Estimated by a model fitted to DFT

| Crystal | Space group | Case | Method | Result |
|---|---|---|---|---|
| fluorite CaF2 | - | complex of one Be atom in an interstitial position and a single Na atom replacing Ca at nearest-neighbour separation | surrogate HSE06 | binding energy for Na_Ca(-1) + Be_i(+2) → Na_Ca–Be_i(+1) 1.53 eV |
| monoclinic HfO2 | P21/c | complex of a Cu interstitial and a F interstitial | estimated HSE06 | stabilization energy of the pair in Cu_i(+2) + F_i(-1) → Cu_i–F_i(+1) 0.86 eV |